Properties predicted by machine learning for real and hypothetical materials.

Q: What does ML-HSE06 on a learned potential's paths give for aluminum diffusion via vacancies in zinc-blende AlN (ion charge: 3, path: the easiest)?
A: The E_mig is 2.31 eV.

Q: What does ML-HSE06 on a learned potential's paths give for aluminum diffusion via vacancies in ordered Ga0.5Al0.5As [#122] (ion charge: 3, path: the easiest)?
A: The E_mig is 1.89 eV.

Task: estimate the ML-r2SCAN+rVV10 on a learned potential's paths result for La migration by the vacancy mechanism in LaV3Se3 [P63/m] (path: the easiest).
Answer: E_mig 1.82 eV

Q: What does ML-HSE06 on a learned potential's paths give for chlorine diffusion via vacancies in Zn2(TeO3)Cl2 [#56] (ion charge: -1, path: the easiest)?
A: The E_mig is 0.68 eV.

Task: estimate the ML-r2SCAN on a learned potential's paths result for C migration by the vacancy mechanism in Th4BC2 [Pm-3m] (path: the easiest).
Answer: E_mig 2.22 eV

Task: estimate the ML-HSE06 on a learned potential's paths result for phosphorus diffusion via vacancies in HfNb(PO4)3 [#25] (ion charge: 2, path: the easiest).
Answer: E_mig 2.01 eV

Task: estimate the ML-r2SCAN on a learned potential's paths result for cesium diffusion via vacancies in CsErO2 [#194] (ion charge: 1, path: the easiest).
Answer: E_mig 0.36 eV

Task: estimate the ML-HSE06 on a learned potential's paths result for zinc diffusion via vacancies in ZnSiO3 [#148] (ion charge: 2, path: the easiest).
Answer: E_mig 0.49 eV

Task: estimate the ML-r2SCAN on a learned potential's paths result for Ru migration by the vacancy mechanism in LaRu2AlC [Cmcm] (path: the easiest).
Answer: E_mig 2.29 eV

Q: What does ML-HSE06 on a learned potential's paths give for lanthanum diffusion via vacancies in La4SiC4 [#186] (ion charge: 3, path: the easiest)?
A: The E_mig is 1.17 eV.

Q: What does ML-r2SCAN on a learned potential's paths give for interstitial cesium diffusion in Cs9AsTe3 [#10] (ion charge: 3, path: the easiest)?
A: The E_mig is 0.31 eV.

Task: estimate the ML-r2SCAN on a learned potential's paths result for oxygen diffusion via vacancies in CaSO4 [#174] (ion charge: -2, path: the easiest).
Answer: E_mig 0.45 eV

Task: estimate the ML-r2SCAN on a learned potential's paths result for silver diffusion via vacancies in AgZn2F6 [#12] (path: the easiest).
Answer: E_mig 1.10 eV

Task: estimate the ML-HSE06 on a learned potential's paths result for Sr migration by the vacancy mechanism in SrO2 [I4/mmm] (charge: 2, path: the easiest).
Answer: E_mig 1.17 eV

Q: What does ML-r2SCAN on a learned potential's paths give for In migration by the vacancy mechanism in Mg4ZnIn3 [P4/mmm] (path: the easiest)?
A: The E_mig is 0.54 eV.

Q: What does ML-r2SCAN on a learned potential's paths give for cobalt diffusion via vacancies in CsAcCoPWO9 [#11] (ion charge: 2, path: the easiest)?
A: The E_mig is 1.74 eV.

Q: What does ML-r2SCAN on a learned potential's paths give for indium diffusion via vacancies in Ti14Mn16Al5V2In2 [#164] (path: the easiest)?
A: The E_mig is 1.67 eV.

Task: estimate the ML-r2SCAN on a learned potential's paths result for Pd migration by the interstitial mechanism in CuPd2Te2 [C2] (path: the easiest).
Answer: E_mig 0.39 eV

Q: What does ML-r2SCAN+U on a learned potential's paths give for niobium diffusion via vacancies in In2NbO5 [#148] (ion charge: 3, path: the easiest)?
A: The E_mig is 3.04 eV.

Q: What does ML-r2SCAN+rVV10 on a learned potential's paths give for K migration by the vacancy mechanism in KPdSb [P-6m2] (path: the easiest)?
A: The E_mig is 0.60 eV.

Q: What does ML-r2SCAN on a learned potential's paths give for potassium diffusion via vacancies in K5ReO6 [#12] (ion charge: 3, path: the easiest)?
A: The E_mig is 0.45 eV.

Task: estimate the ML-HSE06 on a learned potential's paths result for Se migration by the vacancy mechanism in Mg2Hg3Se5 [I-4m2] (charge: 2, path: the easiest).
Answer: E_mig 0.77 eV

Task: estimate the ML-HSE06 on a learned potential's paths result for magnesium diffusion via vacancies in Mg3SiSn2P6 [#5] (ion charge: 2, path: the easiest).
Answer: E_mig 0.87 eV

Task: estimate the ML-r2SCAN on a learned potential's paths result for oxygen diffusion via vacancies in In2Ru2O7 [#227] (path: the easiest).
Answer: E_mig 0.80 eV